Estimates, from a fitted model

# ML-estimated Young's modulus [gigapascals]; ML-estimated melting point [K]; ML-estimated volume per atom V₀ [Å³]; ML-estimated heat of formation [eV/atom]
La<sub>2</sub>GePd<sub>9</sub> 143 1710 17.31 -0.70
Ba3B2SeO9 76 1498 14.54 -2.66
NbV<sub>2</sub> 108 2087 15.34 -0.09
Ti<sub>0.36</sub>Ta<sub>0.64</sub>B 508 3247 10.91 -0.91
Ti0.53W0.47C 521 3124 10.15 -0.62
Ti0.36Ta0.4042Zr0.0258V0.21C 497 3014 10.53 -0.80
ZrPN₃ 278 2012 10.75 -1.18
Ti0.62W0.38C 521 3132 10.25 -0.71
Mn<sub>0.02</sub>Fe<sub>0.98</sub> 206 1706 11.83 0.02
Mn<sub>2</sub>Hf<sub>3</sub>C<sub>2</sub>N<sub>3</sub> 305 2293 11.39 -1.11
Ni<sub>4</sub>Sb<sub>8.39</sub>Si<sub>3.61</sub> 114 1015 20.5 -0.22
Ga<sub>0.12</sub>Cu<sub>2</sub>Ge<sub>0.88</sub>Se<sub>3</sub> 56 996 21.7 -0.32
Na<sub>2</sub>Pb(HO)<sub>6</sub> 52 700 9.81 -1.23
ZnGe 91 527 18.66 0.01
VC<sub>0.39</sub>N<sub>0.61</sub> 420 2461 9.01 -0.89
CaO<sub>2</sub> 138 1671 12.15 -2.26
Ti<sub>0.44</sub>V<sub>0.56</sub>C 485 2899 9.69 -0.75
OsSi<sub>2</sub> (#59) 303 1898 13.89 -0.40
CeTiWC3 298 2457 12.67 -0.59
Gd<sub>4</sub>ZrGe<sub>4</sub>O<sub>16</sub> 155 1904 13.03 -3.00
Te3Os2Pt11 125 1424 16.96 -0.05
Ta<sub>0.06</sub>W<sub>0.94</sub>N 444 2519 10.33 -0.33
Ca<sub>3</sub>Co(CBi)<sub>3</sub> 68 1217 22.3 -0.25
Cr<sub>2</sub>MoP<sub>4</sub> 262 1605 13.79 -0.54